# Learned estimates of DFT results (not calculations)

formula & symmetry & theory & result \\
\hline
CaSi11Ge2Ir7 & P2/c & ML-DFT-r2SCAN & estimated VBM–CBM gap 0.0 eV \\
Hf (0001)–rhombohedral perovskite-structured LaAlO$_{3}$ (10$\bar{1}$4) interface & - & ML-r2SCAN+rVV10 with HSE06 band edges & n-type SBH 0.9 eV \\